Task: estimate the ML-r2SCAN+rVV10 result for the Ru(10$\bar{1}$1)/1L-MoS$_{2}$ contact.
Answer: unrelaxed W$_{sep}$ 1.86 J/m²

Task: estimate the ML-r2SCAN meta-GGA result for TiNb$_{3}$S$_{6}$(0001) surface [P6$_{3}$22].
Answer: surface energy σ 0.97 J/m²

Task: estimate the ML-r2SCAN meta-GGA result for La$_{3}$RhCu [P2$_{1}$/c].
Answer: plasma frequency ω$_{p}$ 1.92 eV

Task: estimate the ML-r2SCAN+rVV10 result for a cubic TiC(100)/cubic CeO$_{2}$(110) junction (remark: this method failed a lab check).
Answer: work of separation 1.29 J/m²

Q: What does ML-RPBE give for Sc$_{2}$Ga$_{2}$GeSi(001) surface [Amm2]?
A: The energy of oxygen adsorption with the revised Perdew–Burke–Ernzerhof (RPBE) functional is -0.33 eV.

Task: estimate the ML-r2SCAN meta-GGA result for a neutral Zr vacancy in ZrCo2Ge2 [I4/mmm] (Zr-rich).
Answer: defect formation enthalpy ΔH$_{f}$ 3.19 eV

Q: What does ML-BEEF-vdW, on RPBE's structures give for SrY$_{3}$Zn$_{4}$(103) surface [P4/mmm]?
A: The CO adsorption energy (BEEF-vdW) is -1.55 eV.

Task: estimate the ML-r2SCAN meta-GGA result for LaZrBiO₅ [P2₁/c, No. 14].
Answer: mean linear CTE at 300 K 6.6 ×10⁻⁶ K⁻¹

Q: What does ML-r2SCAN+D3 give for silicon-antimony-tellurium glass (16 at.% Si, 13 at.% Sb and 71 at.% Te) (remark: a learned potential made the glass)?
A: The predicted band gap excluding tail states is 1.11 eV.

Task: estimate the ML-r2SCAN meta-GGA result for Al$_{4}$Ge$_{3}$O$_{12}$ [I222].
Answer: incompressibility 203 GPa

Task: estimate the ML-r2SCAN+rVV10 with HSE06 band edges result for monolayer PtSe2 on Au(111) (remark: this method failed a lab check).
Answer: Schottky barrier Φ$_{n}$ 0.80 eV

Q: What does ML-r2SCAN meta-GGA give for Cs$_{2}$MoO$_{2}$S$_{2}$(131) surface [C2/c]?
A: The surface energy σ is 0.15 J/m².

Q: What does ML-r2SCAN meta-GGA give for Hf$_{3}$Ni$_{8}$Cu [R3m]?
A: The plasma frequency ω$_{p}$ is 2.61 eV.

Task: estimate the ML-r2SCAN+D3 result for amorphous As8Ge3Sb4Te85 (remark: a learned potential made the glass).
Answer: formation energy 0.11 eV/atom

Task: estimate the ML-r2SCAN+rVV10 result for RbTlB$_{2}$Cl$_{8}$(0001) surface [P$\bar{3}$] (from the bulk band edges).
Answer: ionisation energy 7.18 eV

Q: What does ML-r2SCAN+rVV10 give for ordered Cs$_{0.25}$K$_{0.75}$Br [Cmmm]?
A: The predicted bandgap is 4.94 eV.

Q: What does ML-r2SCAN meta-GGA give for GeNi$_{5}$Pd$_{6}$ [Cmmm]?
A: The E$_{form}$ is -0.06 eV/atom.

Task: estimate the ML-HSE06 hybrid DFT result for Fr2GeB4O9 [C2].
Answer: high-frequency relative permittivity 2.55

Task: estimate the ML-r2SCAN meta-GGA result for the (111) surface of AuMg [P213].
Answer: surface energy σ 1.01 J/m²

Task: estimate the ML-r2SCAN meta-GGA result for the (221) surface of Na3CuO2 [P42/mnm].
Answer: ionisation energy 2.56 eV

Task: estimate the ML-r2SCAN with HSE06's shift result for amorphous Sn52B22In17Zn9 oxide (remark: a learned potential made the glass; this method failed a lab check).
Answer: predicted Tauc bandgap E$_{g}$ 2.66 eV

Q: What does ML-r2SCAN meta-GGA give for BaYPt$_{4}$ [F$\bar{4}$3m]?
A: The shear modulus of elasticity is 53 GPa.

Q: What does ML-HSE06 hybrid DFT give for NaNiCo$_{3}$O$_{8}$ [C2/m]?
A: The predicted bandgap is 2.40 eV.

Q: What does ML-HSE06 hybrid DFT give for Sr$_{2}$BN$_{2}$I [P2$_{1}$/m]?
A: The predicted bandgap is 3.76 eV.

Task: estimate the ML-r2SCAN+rVV10 result for Nb$_{21.4}$Ga$_{6}$In$_{4.1}$O$_{68.6}$ glass (remark: a learned potential made the glass).
Answer: formation energy -2.62 eV/atom

Task: estimate the ML-r2SCAN meta-GGA result for a (21-32) slab of Cu<sub>3</sub>TbAs<sub>2</sub> [P6/mmm].
Answer: surface energy σ 0.82 J/m²

Q: What does ML-r2SCAN meta-GGA give for the Sr–Cd antisite pair in SrCd$_{2}$O$_{3}$ [Immm] (charge: 0)?
A: The formation energy of a close antisite pair is 0.44 eV.

Task: estimate the ML-G0W0 with spin-orbit coupling result for Ca$_{3}$Bi$_{6}$Te$_{6}$Se$_{2}$O$_{4}$ [P2$_{1}$].
Answer: predicted bandgap 0.83 eV

Q: What does ML-r2SCAN meta-GGA give for Mg2AuGe [P4/mmm]?
A: The incompressibility is 73 GPa.

Task: estimate the ML-r2SCAN+rVV10 result for a tetragonal Ba$_{2}$ZnN$_{2}$(001)/α-CaF$_{2}$(110) junction (remark: this method failed a lab check).
Answer: work of separation 0.81 J/m²

Task: estimate the ML-r2SCAN+rVV10 with HSE06 band edges result for Si on the Te site in Cs$_{2}$Cd$_{6}$Si$_{3}$Te$_{13}$Se$_{3}$ [Pc] (growth conditions giving the lowest defect formation energy) (remark: further charges may be stable).
Answer: defect formation energy E^f for a mid-gap Fermi level 2.25 eV

Q: What does ML-r2SCAN with HSE06 band edges give for a HfIr$_{3}$ contact on 3C-SiC(110) (remark: this method failed a lab check)?
A: The Schottky barrier Φ$_{n}$ is 0.67 eV.